compound; space group; method; cohesive energy per atom [eV/atom]
ordered Cs₀.₅Li₀.₅SbS₂; C2, No. 5; ML-r2SCAN+rVV10; 3.33
ScBeTi; P-6m2, No. 187; ML-DFT (r2SCAN); 4.15
Sc₂PdSi₃; Cm, No. 8; ML-DFT (r2SCAN); 5.10
Mg₃BGaZrTi₂O₁₂; P4₂mc, No. 105; ML-DFT (r2SCAN); 6.20
LaY₁₅Zr₁₆O₅₆; C2, No. 5; ML-DFT (r2SCAN); 7.40
Ru₄GeAs₃; P-43n, No. 218; ML-DFT (r2SCAN); 4.93
SrPd₃; Pnma, No. 62; ML-DFT (r2SCAN); 3.96
Na₂CaUTe₄; I-4m2, No. 119; ML-DFT (r2SCAN); 3.71
Y7Ru8Au; I-4; ML-DFT (r2SCAN); 5.46
SrAgScTe₃; P2₁/m, No. 11; ML-DFT (r2SCAN); 3.90
AgSb₂; Fm-3m, No. 225; ML-DFT (r2SCAN); 2.51
Ag3Pt2Ga3; P-62m; ML-DFT (r2SCAN); 3.84